# Output of a DFT surrogate for known or invented materials

[ML-r²SCAN] YFeNi4Al2 (P-6m2): stiffness coefficient c33 = 192 GPa
[ML-r2SCAN+rVV10] non-crystalline Sb35Te31Se34 (remark: a learned potential made the glass): mean number of nearest neighbours = 2.6
[ML-r²SCAN] KSc2Zn6SbO11 (P63mc): arithmetic mean of the phonon frequencies = 312 cm^-1
[ML-r2SCAN+rVV10] K3Sc3Ga2Cu (C2/m): cell volume per atom = 29.7 Å3/atom
[ML-r²SCAN] Hf5Ti6V2In7 (Pna21): d ln M/d ln V = 2.04
[ML-r²SCAN] ScAgSe2O6 (P-1): bulk modulus −V(∂P/∂V) = 46 GPa
[ML-r²SCAN] Li2B2S5 (Cmcm): F_vib(50 K) = 64.4 meV atom⁻¹
[ML-r2SCAN and r2SCAN+rVV10] Cs4Sr4Cr2CuS10 (Immm): birefringence δ = 0.259
[ML-r²SCAN] RaSr2S3 (P-3m1): ρ = 4.51 g/cm3
[ML-r2SCAN+rVV10 shifted to the HSE06 gap] Se26H20N2O2S4 (P-1): refractive index extrapolated to infinite wavelength = 2.53
[ML-r²SCAN] Tb4HgS2 (Cmcm): F_vib(600 K) = -197 meV atom⁻¹
[ML-r²SCAN] La3Y9FeSi27 (C2/m) (remark: probably metallic, and in good metals electrons carry most of the heat): minimum lattice contribution to the thermal conductivity = 1.01 W/mK